crystal	space group	case	functional	remark	result
Cd₄MgTe₅	I4̄m2	point defect Au_Cd, under the most favorable growth conditions for the defect	ML-r2SCAN+rVV10 with HSE06 band edges	further charges may be stable	formation energy ΔEf with the Fermi level at the center of the bandgap 0.76 eV
TeO₂	P4₁2₁2	point defect Hᵢ, under the most favorable growth conditions for the defect	ML-r2SCAN with HSE06 band edges	further charges may be stable	formation energy ΔEf with the Fermi level at the center of the bandgap 0.62 eV
AlN	P6₃mc	point defect Hᵢ	an ML model of the study of a defect (r2SCAN, against HSE06's band edges)	further charges may be stable	formation energy of the defect with the Fermi level at mid-gap, under growth conditions that favour it 2.54 eV
ScAs₃Se₃S₃	P2₁/c	point defect N_Se, under the most favorable growth conditions for the defect	ML-r2SCAN+rVV10 with HSE06 band edges	further charges may be stable	formation energy ΔEf with the Fermi level at the center of the bandgap 2.36 eV
Al₂BeMgLiPTe₄	P2₁	point defect Al_P, under the most favorable growth conditions for the defect	ML-r2SCAN+rVV10 with HSE06 band edges	further charges may be stable	formation energy ΔEf with the Fermi level at the center of the bandgap 2.33 eV
In₂Cu₂SeS₃	C2	point defect Al_In, under the most favorable growth conditions for the defect	ML-r2SCAN with HSE06 band edges	further charges may be stable	formation energy ΔEf with the Fermi level at the center of the bandgap 0.09 eV
WCu₃KS₄	P2₁	point defect Al_K, under the most favorable growth conditions for the defect	ML-r2SCAN+rVV10 with HSE06 band edges	further charges may be stable	formation energy ΔEf with the Fermi level at the center of the bandgap 3.07 eV
Zn₂Ge₂As₃P	C2	point defect Liᵢ, under the most favorable growth conditions for the defect	ML-r2SCAN with HSE06 band edges	further charges may be stable	formation energy ΔEf with the Fermi level at the center of the bandgap 0.90 eV
SnMg₂GeP₄	I4̄	point defect Li_Mg	an ML model of the study of a defect (r2SCAN, against HSE06's band edges)	further charges may be stable	formation energy of the defect with the Fermi level at mid-gap, under growth conditions that favour it 0.66 eV
HgCuAgGeTe₄	I4̄	point defect Coᵢ	an ML model of the study of a defect (r2SCAN, against HSE06's band edges)	further charges may be stable	formation energy of the defect with the Fermi level at mid-gap, under growth conditions that favour it 1.57 eV
MnPt2O6	P-31m	Zr on Mn's site, in the growth that favours it most	ML-r2SCAN with HSE06 band edges	further charges may be stable	formation energy ΔEf with the Fermi level at the center of the bandgap 0.88 eV
SnBiAgS₄	P2₁/c	point defect Ge_S, under the most favorable growth conditions for the defect	ML-r2SCAN+rVV10 with HSE06 band edges	further charges may be stable	formation energy ΔEf with the Fermi level at the center of the bandgap 1.85 eV
TaY₂O₅	C2/m	point defect Ta_O, under the most favorable growth conditions for the defect	ML-r2SCAN with HSE06 band edges	further charges may be stable	formation energy ΔEf with the Fermi level at the center of the bandgap 4.33 eV
NdOCl	P4/nmm	Se on Cl's site, in the growth that favours it most	ML-r2SCAN with HSE06 band edges	further charges may be stable	formation energy ΔEf with the Fermi level at the center of the bandgap 0.33 eV
GeSi₃	P4̄m2	point defect Hᵢ	an ML model of the study of a defect (r2SCAN, against HSE06's band edges)	further charges may be stable	formation energy of the defect with the Fermi level at mid-gap, under growth conditions that favour it 2.12 eV
CsSmCdSe3	Cmcm	Se vacancy	an ML model of the study of a defect (r2SCAN, against HSE06's band edges)	further charges may be stable	formation energy of the defect with the Fermi level at mid-gap, under growth conditions that favour it 1.36 eV
MgGe₂Se₅	C222₁	point defect Mg_Ge, under the most favorable growth conditions for the defect	ML-r2SCAN with HSE06 band edges	further charges may be stable	formation energy ΔEf with the Fermi level at the center of the bandgap 1.43 eV
ZnCdTe₂	Cm	point defect Hᵢ, under the most favorable growth conditions for the defect	ML-r2SCAN+rVV10 with HSE06 band edges	further charges may be stable	formation energy ΔEf with the Fermi level at the center of the bandgap 2.02 eV
CaMg3SiN4	I41/a	interstitial Li, in the growth that favours it most	ML-r2SCAN with HSE06 band edges	further charges may be stable	formation energy ΔEf with the Fermi level at the center of the bandgap 0.58 eV
Mg₂GeSiAs₄	I4̄	point defect Ge_Mg, under the most favorable growth conditions for the defect	ML-r2SCAN+rVV10 with HSE06 band edges	further charges may be stable	formation energy ΔEf with the Fermi level at the center of the bandgap 1.27 eV
NiPd3S4	P42/m	interstitial H	an ML model of the study of a defect (r2SCAN, against HSE06's band edges)	further charges may be stable	formation energy of the defect with the Fermi level at mid-gap, under growth conditions that favour it 0.49 eV
HfS3	P21/m	P on S's site, in the growth that favours it most	ML-r2SCAN+rVV10 with HSE06 band edges	further charges may be stable	formation energy ΔEf with the Fermi level at the center of the bandgap 2.03 eV
Fe2TiSi	Fm-3m	In on Si's site, in the growth that favours it most	ML-r2SCAN with HSE06 band edges	further charges may be stable	formation energy ΔEf with the Fermi level at the center of the bandgap 1.63 eV
Ca2ZnO3	Cmc21	La on Ca's site, in the growth that favours it most	ML-r2SCAN with HSE06 band edges	further charges may be stable	formation energy ΔEf with the Fermi level at the center of the bandgap -0.29 eV
TlLiSe	P4/nmm	point defect Cuᵢ	an ML model of the study of a defect (r2SCAN+rVV10, against HSE06's band edges)	further charges may be stable	formation energy of the defect with the Fermi level at mid-gap, under growth conditions that favour it 0.83 eV
NbVZnO6	C2/m	W on V's site, in the growth that favours it most	ML-r2SCAN with HSE06 band edges	further charges may be stable	formation energy ΔEf with the Fermi level at the center of the bandgap -0.63 eV
ScTlSiS₄	P2₁	point defect Hᵢ, under the most favorable growth conditions for the defect	ML-r2SCAN with HSE06 band edges	further charges may be stable	formation energy ΔEf with the Fermi level at the center of the bandgap 1.36 eV
MgP₂	Pna2₁	point defect Si_P	an ML model of the study of a defect (r2SCAN, against HSE06's band edges)	further charges may be stable	formation energy of the defect with the Fermi level at mid-gap, under growth conditions that favour it 1.94 eV
Rb₄Th₂P₆Se₁₈	P1̄	point defect N_Se, under the most favorable growth conditions for the defect	ML-r2SCAN+rVV10 with HSE06 band edges	further charges may be stable	formation energy ΔEf with the Fermi level at the center of the bandgap 1.36 eV
ZrBaBr₆	Cmme	point defect La_Ba, under the most favorable growth conditions for the defect	ML-r2SCAN with HSE06 band edges	further charges may be stable	formation energy ΔEf with the Fermi level at the center of the bandgap -0.34 eV
K3InAs2	Ibam	interstitial H	an ML model of the study of a defect (r2SCAN+rVV10, against HSE06's band edges)	further charges may be stable	formation energy of the defect with the Fermi level at mid-gap, under growth conditions that favour it 0.92 eV
Ag₂SiTe₂Po	Cmc2₁	point defect Ag_Si, under the most favorable growth conditions for the defect	ML-r2SCAN+rVV10 with HSE06 band edges	further charges may be stable	formation energy ΔEf with the Fermi level at the center of the bandgap 0.94 eV